Mg₂Mn₁₂Cu₃Ge₆ in R3̄m; ML-DFT-r2SCAN; imaginary part of the interband dielectric function at 3 eV 13.8
Gd₂CuAl₆Si₄ in R3̄m; ML-DFT-r2SCAN; volume scaling exponent of the magnetic moment 0.07
Fm-3m TiN(100) on P6/mmm NdGa2(10-12); ML-r2SCAN+rVV10; shortest distance across the interface 2.33 Å
Ti₆RhPt in Cm; ML-r2SCAN+rVV10; Poisson's ratio ν 0.314
Sm₃Sb₅O₁₂ in I4̄3m; ML-DFT-r2SCAN; polaronic electron mass 7.2 m₀
ordered InTe₀.₅S₀.₅ in P6̄m2; ML-r2SCAN+rVV10; tensile modulus 37.2 GPa
Rb2Pt(CN)4I2 in P21/c; ML-DFT-r2SCAN; Poisson's ratio ν 0.311
BaSrPt in P6̄m2; ML-r2SCAN+rVV10; fraction of daylight transmitted by a 10-nm-thick film 58.6 %
La₂RhPd in P4/mmm; ML-DFT-r2SCAN; imaginary part of the interband dielectric function at 3 eV 13.6
interface of GaPSb (Sb content 25%) with ZnMgSe (Zn content 87.5%) on a (110) GaAs substrate; ML-HSE06+SOC; predicted band gap Eg of Zn₀.₈₇₅Mg₀.₁₂₅Se 2.46 eV
Pt₃Sn(111) deposited on WSi₂(001); ML-r2SCAN+rVV10 (remark: this method failed a lab check); effective work of adhesion min(W_sep, 2γ_metal) 3.43 J m⁻²
Ca₃Mg₂Ni₄ in C2/m; ML-DFT-r2SCAN; 13 component of the elastic stiffness tensor in Voigt notation 34 GPa